Formula  Symmetry  Case  Functional  Oxygen adsorption energy calculated with the RPBE functional [eV]
Sr3N  P6322  (11-21) surface plane  ML-RPBE  -2.40